Surrogate-model predictions

{"compound": "cubic HfC(100) with a tetragonal Hf3Ge2(100) overlayer", "method": "surrogate r2SCAN+rVV10", "work of separation [J/m²]": 2.72}
{"compound": "cubic Ge(110) with a Pu2C3-type Y2C3(110) overlayer", "method": "surrogate r2SCAN+rVV10", "remark": "this method failed a lab check: work of separation", "work of separation [J/m²]": 2.46}
{"compound": "CuPd(110)–Nb2O5(111) interface", "method": "surrogate r2SCAN+rVV10", "remark": "this method failed a lab check: a work of adhesion's change between two substrates", "work of separation [J/m²]": 1.09}
{"compound": "Ir(111)–W2C(101) interface", "method": "surrogate r2SCAN+rVV10", "remark": "this method has passed no lab check, and failed one on pairs that react", "work of separation [J/m²]": 4.71}
{"compound": "cubic Laves phase ZrW2(110) with a bct Pa(110) overlayer", "method": "surrogate r2SCAN+rVV10", "work of separation [J/m²]": 4.49}
{"compound": "chalcopyrite CuInTe2(001) with a γ-AgI(110) overlayer", "method": "surrogate r2SCAN+rVV10", "work of separation [J/m²]": 0.21}
{"compound": "Fm-3m HgF2(111) on P63mc InN(0001)A", "method": "surrogate r2SCAN+rVV10", "work of separation [J/m²]": 2.72}
{"compound": "cubic RbBr(100) with a SnSe(010) [Cmcm] overlayer", "method": "surrogate r2SCAN+rVV10", "work of separation [J/m²]": 0.25}